Values estimated by a neural network for known or invented materials (not calculations).

alpha-Bi2B8O15 by ML-r2SCAN → lattice vibrational free energy at 50 K 117 meV atom⁻¹
amorphous Al75Mo19Si6 oxide by ML-r2SCAN with HSE06's shift (remark: a learned potential made the glass; this method failed a lab check) → refractive index at 633 nm 1.79
Au2RuS3 [Pm] by ML-r2SCAN+rVV10 → magnetization 0.00 T
PdPtAu4 [Amm2, orthorhombic] by ML-r2SCAN → ε_2^inter(0.75 eV) 26